Neural-network predictions for possibly hypothetical materials (not calculations).

According to ML-r2SCAN, Cr1 Mg1 Rh1 Zr1 [No. 225] has a plasma frequency of 2.71 eV.
At the ML-r2SCAN level, Ba1 O8 Ru4 [No. 87] shows an energy of formation of -1.43 eV/atom.
According to ML-r2SCAN, Ir6 Rh7 Zn19 [No. 123] has a bulk modulus of 183 GPa.
According to ML-r2SCAN+rVV10, a neutral S-site vacancy in Cd1 S4 Sn1 Tl2 [No. 84] (S-rich) has a defect formation energy of 1.57 eV.
According to ML-r2SCAN+rVV10, glassy Ge₃₁Sb₁₃Se₃₀Te₂₆ (remark: a learned potential made the glass) has a formation energy of -0.06 eV/atom.
According to ML-r2SCAN+rVV10 with HSE06 band edges, Fe (110) deposited on ZrO₂ (111) (baddeleyite type) has an electron barrier of 1.27 eV.
At the ML-r2SCAN level, a single silicon impurity atom in fcc cobalt metal shows a heat of solution from its element of -1.11 eV.
According to ML-r2SCAN+rVV10, Au(001) on C-ended W2C(110) (ζ-Fe2N structure) (remark: this method failed a lab check) has a work of separation of 2.36 J/m².
At the ML-r2SCAN level, Li5F4 [R-3m] shows a shear modulus of 28.0 GPa.
According to ML-HSE06, a neutral O-site vacancy in Na1 O5 Pr1 Sb2 [No. 2] (O-rich) has a defect formation energy of 3.49 eV.
At the ML-r2SCAN level, amorphous Al36Y29Si24Sc11 oxide (remark: a learned potential made the glass) shows an estimated gap with tail states of 4.45 eV.
According to ML-PBEsol, Mg1 Mn5 Rh6 [No. 191] has a shear modulus of 101 GPa.
At the ML-r2SCAN with HSE06 band edges level, Mg on Al's site in Li3AlF6 [Pna21] (remark: further charges may be stable) shows a transition level above valence band (0/-1) of 3.24 eV.
At the ML-HSE06 level, Be1 Co1 Ni2 [No. 189] shows an estimated band gap of 0.00 eV.
According to ML-r2SCAN, Mg(BrO₃)₂·H₂O [No. 14] has a mean lattice thermal conductivity with one isotope of each element at 300 K by the Boltzmann equation in r2SCAN of 2.00 W/(m K).
According to ML-r2SCAN, Cs3 Na5 Rb2 S5 [No. 12] has an estimated band gap of 2.76 eV.
At the ML-PBEsol+U level, ZrNpO3 [R-3] shows a static permittivity of 23.7.
According to ML-r2SCAN+U, O12 Sr3 V5 [No. 142] has a hole mass of 10.6 m_e.
According to ML-DD-RSH-CAM, a Cl-on-O substitution in o-phosphorus(V) oxide (remark: further charges may be stable) has a transition level above valence band (0/-1) of 6.93 eV.
According to ML-r2SCAN+rVV10, Br1 Cl1 Hg2 S1 [No. 12] has a hole mass of 1.47 m_e.
At the ML-r2SCAN+rVV10 level, tetragonal MnPt (101)/cubic NbRh₃ (100) (remark: this method failed a lab check) shows a work of separation of 4.53 J/m².
At the ML-r2SCAN+rVV10 level, glassy Ge₄₈Ag₁₁Te₃₁Se₁₀ (remark: a learned potential made the glass) shows a density of 5.79 g/cm³.
At the ML-HSE06 level, CeMo6S4N4 [R-3] shows an estimated band gap of 0.00 eV.
At the ML-HSE06 level, Mo1 S4 Tl2 [No. 62] shows an estimated band gap of 2.16 eV.
According to ML-r2SCAN, a single manganese impurity atom in bcc titanium has a heat of solution from its element of -0.11 eV.
At the ML-r2SCAN+rVV10 level, ZnCl₂ (zinc dichloride) [No. 137] (at 300 K) shows an isotopically pure lattice thermal conductivity of 3.9 W/(m K).
At the ML-r2SCAN+rVV10 with HSE06 band edges level, La (111) deposited on ZrO₂ (101) (tetragonal zirconia type) shows an electron barrier of 0.93 eV.
According to ML-r2SCAN with HSE06's shift, amorphous Si78B17Ge5 oxide (remark: a learned potential made the glass; this method failed a lab check) has an estimated Tauc gap of 7.09 eV.
At the ML-r2SCAN0 level, O9 P2 Sr2 Ti1 [No. 9] shows an energy of formation of -3.16 eV/atom.
According to ML-r2SCAN+rVV10, the (110) surface of In1 Sb1 Th2 [No. 225] has a surface energy of 0.99 J/m2.
According to ML-r2SCAN, Ce2 Ge5 Ru3 [No. 72] has an energy of formation of -0.70 eV/atom.
According to ML-r2SCAN+rVV10, K2(N3)I [P4/mbm] has an estimated band gap of 4.58 eV.